compound & symmetry & functional & remark & result \\
\hline
Mg2AlN2 (magnesium aluminum nitride) & P-3m1 & ML-r2SCAN & - & bulk resistivity at room temperature 11.1 μΩ·cm \\
amorphous 65.8SiO2-23.5Y2O3-10.7La2O3 (mol%) & - & ML-r2SCAN with HSE06's shift & a learned potential made the glass; this method failed a lab check & predicted band gap energy by the Tauc method 6.31 eV \\